Machine-learning estimates for known or invented materials:

According to ML-r2SCAN with HSE06's shift, amorphous Si39Ca36B14Fe11 oxynitride with 28% N (remark: a learned potential made the glass; this method failed a lab check) has a predicted Tauc gap of 4.3 eV.